ML-r2SCAN gives Ca3Sb12Se20 (Pmn21) a predicted band gap of 1.01 eV.